CoSi2 on GaAs(110) | ML-r2SCAN | interfacial energy 1.52 J m⁻²